Estimates only: a machine-learned model predicted what each named method would give, and no value below is a calculation or measurement. Some random noise has been added.

According to ML-r2SCAN, the segregation energy per atom (most stable interface position minus a position inside the semiconductor) for an extra Ag atom between lattice sites sitting between the Pt3Si (cementite type) film and the SiGe(110) surface (remark: an idealized interface) equals about -2.8 eV.
[ML-HSE06] The pair dissociation energy (energy needed to split the neutral pair into isolated neutral defects) for the centre in monolayer MoSe2 resulting from the capture of an added Ni atom on top of the layer by an empty Se lattice site is about 2.5 eV.
ML-r2SCAN+rVV10 puts the interfacial work of separation for the Mo(110)-on-Fe2P-type Pd2Si(10-11) interface carrying 9.4 atoms of Mg per square nanometre (remark: this method has passed no lab check, and failed one on pairs that react) at about 2.65 J/m².
For an interstitial F atom taken up by a vacancy on the Zn sublattice in ZnSe (remark: all defects neutral), we find the ML-HSE06 defect-defect binding energy to be about 1.1 eV.
According to ML-r2SCAN+rVV10, the relaxed work of separation for AgMg(110)/Mg-ended MgB2(0001) (aluminium diboride structure) with an amount of B equivalent to 2/3 ML between film and substrate (remark: this method has passed no lab check, and failed one on pairs that react) equals about 2.0 J/m².
